Output of a DFT surrogate for real and hypothetical materials (not calculations)

We ran ML-HSE on Na2AgN [Cmcm, No. 63] and found that its estimated electronic band gap is 0.76 eV.
When Ir on Be's site in BeCN2 [I-4m2] is calculated with ML-r²SCAN with HSE06 band edges (remark: further charges may be stable), the ε(0/+) − E_v is 1.35 eV.
When the cubic SrO(100)/trigonal CaMg2As2(0001) interface is calculated with ML-r²SCAN+rVV10 (remark: this method failed a lab check), the work of separation is 0.88 J/m^2.
We ran ML-r²SCAN+rVV10 on GdIrF6 [C2, No. 5] and found that its formation energy from the elements is -2.95 eV per atom.
When InGaAs2(001) contacted by ErAu is calculated with ML-r²SCAN, the γ_int is -0.42 J/m^2.
We ran ML-r²SCAN on Mg3TiPt4 [Pmma, No. 51] and found that its bulk modulus B_0 is 147 GPa.
We ran ML-r²SCAN on Hf6Al2Si5Ge3 [Pmma, No. 51] and found that its shear elastic modulus is 94 GPa.
When P-3m1 CaI2(0001) on Pm-3m BaSnO3(100) is calculated with ML-r²SCAN+rVV10 (remark: this method failed a lab check), the work of separation is 0.29 J/m^2.
When the cubic ScAl3(100)/cubic In2O3(100) interface is calculated with ML-r²SCAN+rVV10 (remark: this method failed a lab check), the work of separation is 2.64 J/m^2.
When Cs2NbCu6As3O12 [P-1] (temperature: 300) is calculated with ML-r²SCAN, the directionally averaged lattice thermal conductivity κ_l at 300 K for a monoisotopic composition (Peierls–Boltzmann equation, r2SCAN) is 0.70 W/m·K.
We ran ML-r²SCAN on a neutral Ge vacancy in TiGe3O8 [Immm] (Ge-rich) and found that its E_form is 10.60 eV.
When Ba2MgO2Cl2 (111) [I4/mmm, No. 139] is calculated with ML-r²SCAN, the surface energy is 0.54 J/m^2.
When TiCr2 on β-Ga2O3(100) is calculated with ML-r²SCAN, the γ_int is -2.14 J/m^2.
When Rb2UCr2O6 [C2/m] is calculated with ML-r²SCAN+rVV10, the hole effective mass is 10.7 m₀.
When Cs4CuGaTe4 [I-4, No. 82] is calculated with ML-HSE, the estimated electronic band gap is 2.19 eV.
When Sr3ZnSn2 [Pnma] is calculated with ML-r²SCAN, the formation energy from the elements is -0.65 eV per atom.